# Predictions of a model fitted to DFT for known or invented materials (not simulated directly)

[ML-RPBE] Ag2MgSnSe4 [I-42m], (001) surface: H adsorption energy (RPBE) = 1.2 eV
[an ML model of the study of adsorption in HSE06 (starting from r2SCAN's structures)] (001)-oriented Fe3 Nb1 Ti2 surface [P4/mmm]: hydrogen adsorption energy calculated with the HSE06 hybrid functional = -1.0 eV
[an ML model of the study of adsorption in HSE06+D4 (starting from r2SCAN+rVV10's structures)] (130)-oriented La1 Sb1 Sc6 Se7 surface [Cmcm]: CO adsorption energy (HSE06+D4) = -1.0 eV
[ML-RPBE] (010)-oriented Co5 Pt18 V16 surface [Fmmm]: O adsorption energy (RPBE) = -0.4 eV
[an ML model of the study of adsorption in HSE06+D4 (starting from r2SCAN's structures)] (310)-oriented Ge1 Ni1 Pr1 surface [I4_1md]: H* adsorption energy ΔE_ads (hybrid DFT, HSE06+D4) = -1.0 eV
[an ML model of the study of adsorption in HSE06 (starting from r2SCAN's structures)] (01-18)-oriented N2 Y1 Zr1 surface [R-3m]: HSE06 adsorption energy of OH = -1.6 eV
[an ML model of the study of adsorption in HSE06 (starting from r2SCAN's structures)] HfCo4B4 [P42/n], (110) surface: HSE06 adsorption energy of CO = -2.1 eV
[ML-RPBE] Al2CoIr5B2 [P4/mbm], (100) surface: *CO adsorption energy ΔE from RPBE = -1.8 eV
[ML-RPBE] (11-21)-oriented Rh1 Tb1 Tl1 surface [P-62m]: O adsorption energy (RPBE) = -1.0 eV
[ML-DFT-r2SCAN] Sc4AlSnN [Cmcm], (130) surface: energy of adsorption of CO (r²SCAN meta-GGA) = -2.4 eV
[ML-DFT-r2SCAN] Mn13Ir3 [P4/mmm], (101) surface: H adsorption energy (r2SCAN) = -0.7 eV
[ML-BEEF-vdW, on RPBE's structures] (001)-oriented Ge3 Hf1 Nb1 Sc12 surface [P2/m]: adsorption energy ΔE_O calculated with the BEEF-vdW functional = -3.6 eV